Formula	Symmetry	System	Method	Remark	Result
PSb3Sc6Se2	C2/m	-	ML-r2SCAN	-	predicted band-gap energy (incl. SOC) 0.00 eV
CuFSrTe	P4/nmm	H_i, at the chemical potential limit most favorable to the defect	ML-r²SCAN with HSE06 band edges	further charges may be stable	formation energy (charge 0, Fermi level at VBM) 2.20 eV
TiZnCuAl	F-43m	-	ML-r2SCAN	probably metallic, and in good metals electrons carry most of the heat	amorphous limit of the lattice thermal conductivity 1.18 W m-1 K-1
N4Sc2TiZn	I-42m	at T = 300 K	ML-r2SCAN	-	polycrystalline lattice thermal conductivity (100 nm grain size) 11.8 W m-1 K-1
BiCr2Cu2Pt5Sr	I4/mmm	-	ML-r²SCAN+rVV10	-	charge-current spin polarization P_j 6 %
AgAlGaS3	Pbcn	-	ML-HSEsol	-	volumetric mass density 3.95 g/cc
Cu9Mg3Mn4	C2/m	-	ML-r2SCAN	-	figure of merit ρ_0λ 15.6 ×10⁻¹⁶ Ω m²
Rh3Au	Pmmn	-	ML-r2SCAN	-	minimum Drude plasma frequency over polarization directions 4.23 eV